| formula | functional | remark | result |
|---|---|---|---|
| In₀.₅Ga₀.₅As₀.₉₃₇₅Sb₀.₀₆₂₅/Al₀.₁₂₅Ga₀.₈₇₅As₀.₈₇₅Sb₀.₁₂₅ interface, coherently strained to (110)-oriented GaAs | ML-HSE06 + spin-orbit coupling | this method failed a lab check | valence band lineup (In₀.₅Ga₀.₅As₀.₉₃₇₅Sb₀.₀₆₂₅ measured from Al₀.₁₂₅Ga₀.₈₇₅As₀.₈₇₅Sb₀.₁₂₅) 0.2 eV |
| Al₀.₈₁₂₅In₀.₁₈₇₅P/GaAs interface, coherently strained to (110)-oriented GaP | ML-HSE06 + spin-orbit coupling | this method failed a lab check | valence band lineup (In₀.₁₈₇₅Al₀.₈₁₂₅P measured from GaAs) -1.1 eV |
| Si/In0.4375Ga0.5625As0.125Sb0.875 on GaSb(001) | ML-HSE06 + spin-orbit coupling | this method failed a lab check | valence band lineup (Si measured from In₀.₄₃₇₅Ga₀.₅₆₂₅As₀.₁₂₅Sb₀.₈₇₅) -0.4 eV |
| CdS₀.₂₅Se₀.₀₆₂₅Te₀.₆₈₇₅/Mg₀.₇₅Zn₀.₂₅Te interface, coherently strained to (001)-oriented CdTe | ML-HSE06 + spin-orbit coupling | this method failed a lab check | valence band lineup (CdS₀.₂₅Se₀.₀₆₂₅Te₀.₆₈₇₅ measured from Zn₀.₂₅Mg₀.₇₅Te) 0.3 eV |
| AlSb₀.₇₅As₀.₂₅/InAs interface, coherently strained to (110)-oriented InP | ML-HSE06 + spin-orbit coupling | this method failed a lab check | valence band lineup (AlAs₀.₂₅Sb₀.₇₅ measured from InAs) 0.1 eV |
| In₀.₅Al₀.₄₃₇₅Ga₀.₀₆₂₅As/Hg₀.₈₁₂₅Zn₀.₁₈₇₅Se interface, coherently strained to (001)-oriented GaAs | ML-HSE06 + spin-orbit coupling | this method failed a lab check | valence band lineup (In₀.₅Al₀.₄₃₇₅Ga₀.₀₆₂₅As measured from Zn₀.₁₈₇₅Hg₀.₈₁₂₅Se) 0.0 eV |
| InP/MgSe0.6875Te0.3125 on GaP0.125Sb0.875(110) | ML-HSE06 + spin-orbit coupling | this method failed a lab check | valence band lineup (InP measured from MgSe₀.₆₈₇₅Te₀.₃₁₂₅) 0.8 eV |
| Mg₀.₂₅Zn₀.₇₅Se/InP interface, coherently strained to (001)-oriented InP | ML-HSE06 + spin-orbit coupling | this method failed a lab check | valence band lineup (Zn₀.₇₅Mg₀.₂₅Se measured from InP) -0.5 eV |
| Ga₀.₅₆₂₅In₀.₄₃₇₅Sb/In₀.₁₂₅Al₀.₃₇₅Ga₀.₅Sb interface, coherently strained to (001)-oriented GaSb | ML-HSE06 + spin-orbit coupling | this method failed a lab check | valence band lineup (In₀.₄₃₇₅Ga₀.₅₆₂₅Sb measured from In₀.₁₂₅Al₀.₃₇₅Ga₀.₅Sb) 0.3 eV |
| In₀.₀₆₂₅Al₀.₅₆₂₅Ga₀.₃₇₅As₀.₉₃₇₅P₀.₀₆₂₅/GaSb₀.₆₂₅As₀.₃₇₅ interface, coherently strained to (001)-oriented InP | ML-HSE06 + spin-orbit coupling | this method failed a lab check | valence band lineup (In₀.₀₆₂₅Al₀.₅₆₂₅Ga₀.₃₇₅As₀.₉₃₇₅P₀.₀₆₂₅ measured from GaAs₀.₃₇₅Sb₀.₆₂₅) -0.7 eV |
| AlAs/GaSb₀.₁₈₇₅P₀.₈₁₂₅ interface, coherently strained to (001)-oriented Al₀.₈₁₂₅Ga₀.₁₈₇₅P | ML-HSE06 + spin-orbit coupling | this method failed a lab check | valence band lineup (AlAs measured from GaP₀.₈₁₂₅Sb₀.₁₈₇₅) -0.5 eV |
| In0.875Ga0.125As/In0.375Al0.4375Ga0.1875Sb on GaSb(001) | ML-HSE06 + spin-orbit coupling | this method failed a lab check | valence band lineup (In₀.₈₇₅Ga₀.₁₂₅As measured from In₀.₃₇₅Al₀.₄₃₇₅Ga₀.₁₈₇₅Sb) -0.5 eV |
| Cd₀.₂₅Mg₀.₇₅Se₀.₇₅Te₀.₂₅/Cd₀.₈₁₂₅Mg₀.₁₈₇₅S₀.₅₆₂₅Se₀.₄₃₇₅ interface, coherently strained to (001)-oriented InP | ML-HSE06 + spin-orbit coupling | this method failed a lab check | valence band lineup (Cd₀.₂₅Mg₀.₇₅Se₀.₇₅Te₀.₂₅ measured from Cd₀.₈₁₂₅Mg₀.₁₈₇₅S₀.₅₆₂₅Se₀.₄₃₇₅) 0.4 eV |
| Al0.6875Ga0.3125As/Al0.1875Ga0.8125As on In0.5625Ga0.4375P(001) | ML-HSE06 + spin-orbit coupling | this method failed a lab check | valence band lineup (Al₀.₆₈₇₅Ga₀.₃₁₂₅As measured from Al₀.₁₈₇₅Ga₀.₈₁₂₅As) -0.3 eV |
| Ga₀.₆₂₅In₀.₃₇₅P/AlP₀.₃₁₂₅As₀.₆₈₇₅ interface, coherently strained to (001)-oriented GaAs | ML-HSE06 + spin-orbit coupling | this method failed a lab check | valence band lineup (In₀.₃₇₅Ga₀.₆₂₅P measured from AlAs₀.₆₈₇₅P₀.₃₁₂₅) 0.2 eV |
| GaSb₀.₅₆₂₅As₀.₄₃₇₅/AlSb₀.₆₂₅P₀.₃₇₅ interface, coherently strained to (001)-oriented InP | ML-HSE06 + spin-orbit coupling | this method failed a lab check | valence band lineup (GaAs₀.₄₃₇₅Sb₀.₅₆₂₅ measured from AlP₀.₃₇₅Sb₀.₆₂₅) 0.5 eV |
| In₀.₁₂₅Al₀.₁₈₇₅Ga₀.₆₈₇₅As/Ge₀.₂₈₁₂₅Si₀.₇₁₈₇₅ interface, coherently strained to (110)-oriented Si | ML-HSE06 + spin-orbit coupling | this method failed a lab check | valence band lineup (In₀.₁₂₅Al₀.₁₈₇₅Ga₀.₆₈₇₅As measured from Si₀.₇₁₈₇₅Ge₀.₂₈₁₂₅) 0.2 eV |
| Al₀.₅₆₂₅In₀.₄₃₇₅As/GaSb₀.₅P₀.₅ interface, coherently strained to (001)-oriented Si₀.₂₅Ge₀.₇₅ | ML-HSE06 + spin-orbit coupling | this method failed a lab check | valence band lineup (In₀.₄₃₇₅Al₀.₅₆₂₅As measured from GaP₀.₅Sb₀.₅) -0.6 eV |
| In0.5625Al0.4375P/Hg0.125Mg0.875S0.375Se0.625 on InP(110) | ML-HSE06 + spin-orbit coupling | this method failed a lab check | valence band lineup (In₀.₅₆₂₅Al₀.₄₃₇₅P measured from Hg₀.₁₂₅Mg₀.₈₇₅S₀.₃₇₅Se₀.₆₂₅) 1.1 eV |
| In0.25Al0.0625Ga0.6875Sb/GaSb on InAs0.875Sb0.125(001) | ML-HSE06 + spin-orbit coupling | this method failed a lab check | valence band lineup (In₀.₂₅Al₀.₀₆₂₅Ga₀.₆₈₇₅Sb measured from GaSb) 0.0 eV |
| Al₀.₂₅In₀.₇₅P/In₀.₄₃₇₅Al₀.₅₆₂₅As₀.₅Sb₀.₅ interface, coherently strained to (001)-oriented InAs | ML-HSE06 + spin-orbit coupling | this method failed a lab check | valence band lineup (In₀.₇₅Al₀.₂₅P measured from In₀.₄₃₇₅Al₀.₅₆₂₅As₀.₅Sb₀.₅) -0.4 eV |
| GaAs/Al₀.₉₃₇₅In₀.₀₆₂₅P interface, coherently strained to (001)-oriented GaAs | ML-HSE06 + spin-orbit coupling | this method failed a lab check | valence band lineup (GaAs measured from In₀.₀₆₂₅Al₀.₉₃₇₅P) 0.9 eV |
| InP₀.₂₅As₀.₇₅/AlSb₀.₈₇₅As₀.₁₂₅ interface, coherently strained to (001)-oriented InAs | ML-HSE06 + spin-orbit coupling | this method failed a lab check | valence band lineup (InAs₀.₇₅P₀.₂₅ measured from AlAs₀.₁₂₅Sb₀.₈₇₅) -0.2 eV |
| Ga₀.₅In₀.₅As/Al₀.₈₇₅In₀.₁₂₅As interface, coherently strained to (001)-oriented InP | ML-HSE06 + spin-orbit coupling | this method failed a lab check | valence band lineup (In₀.₅Ga₀.₅As measured from In₀.₁₂₅Al₀.₈₇₅As) 0.3 eV |
| GaSb₀.₃₇₅As₀.₆₂₅/AlAs interface, coherently strained to (001)-oriented GaAs | ML-HSE06 + spin-orbit coupling | this method failed a lab check | valence band lineup (GaAs₀.₆₂₅Sb₀.₃₇₅ measured from AlAs) 1.2 eV |
| In0.6875Al0.3125As/AlSb on InP(001) | ML-HSE06 + spin-orbit coupling | this method failed a lab check | valence band lineup (In₀.₆₈₇₅Al₀.₃₁₂₅As measured from AlSb) -0.6 eV |
| Ga₀.₅₆₂₅In₀.₄₃₇₅P/In₀.₂₅Ga₀.₇₅As₀.₇₅Sb₀.₂₅ interface, coherently strained to (001)-oriented InP | ML-HSE06 + spin-orbit coupling | this method failed a lab check | valence band lineup (In₀.₄₃₇₅Ga₀.₅₆₂₅P measured from In₀.₂₅Ga₀.₇₅As₀.₇₅Sb₀.₂₅) -0.5 eV |
| Cd₀.₆₂₅Mg₀.₃₇₅S₀.₄₃₇₅Se₀.₅₆₂₅/In₀.₃₇₅Al₀.₆₂₅As₀.₇₅Sb₀.₂₅ interface, coherently strained to (001)-oriented In₀.₆₂₅Ga₀.₃₇₅P | ML-HSE06 + spin-orbit coupling | this method failed a lab check | valence band lineup (Cd₀.₆₂₅Mg₀.₃₇₅S₀.₄₃₇₅Se₀.₅₆₂₅ measured from In₀.₃₇₅Al₀.₆₂₅As₀.₇₅Sb₀.₂₅) -1.5 eV |
| Mg₀.₁₂₅Cd₀.₁₈₇₅Zn₀.₆₈₇₅O/Mg₀.₂₅Cd₀.₀₆₂₅Zn₀.₆₈₇₅O interface, coherently strained to (0001)-oriented GaN | ML-HSE06 + spin-orbit coupling | this method failed a lab check | valence band lineup (Mg₀.₁₂₅Cd₀.₁₈₇₅Zn₀.₆₈₇₅O measured from Mg₀.₂₅Cd₀.₀₆₂₅Zn₀.₆₈₇₅O) 0.1 eV |
| Cd₀.₁₂₅Mg₀.₈₇₅Se₀.₈₇₅Te₀.₁₂₅/AlSb₀.₇₅As₀.₂₅ interface, coherently strained to (001)-oriented InP | ML-HSE06 + spin-orbit coupling | this method failed a lab check | valence band lineup (Cd₀.₁₂₅Mg₀.₈₇₅Se₀.₈₇₅Te₀.₁₂₅ measured from AlAs₀.₂₅Sb₀.₇₅) -1.7 eV |
| Ge₀.₆₂₅Si₀.₃₇₅/Ge₀.₉₆₈₇₅Si₀.₀₃₁₂₅ interface, coherently strained to (001)-oriented Si₀.₇₅Ge₀.₂₅ | ML-HSE06 + spin-orbit coupling | this method failed a lab check | valence band lineup (Si₀.₃₇₅Ge₀.₆₂₅ measured from Si₀.₀₃₁₂₅Ge₀.₉₆₈₇₅) -0.4 eV |
| InAs/Zn₀.₂₅Cd₀.₃₁₂₅Mg₀.₄₃₇₅S₀.₇₅Se₀.₂₅ interface, coherently strained to (001)-oriented GaAs | ML-HSE06 + spin-orbit coupling | this method failed a lab check | valence band lineup (InAs measured from Zn₀.₂₅Cd₀.₃₁₂₅Mg₀.₄₃₇₅S₀.₇₅Se₀.₂₅) 1.9 eV |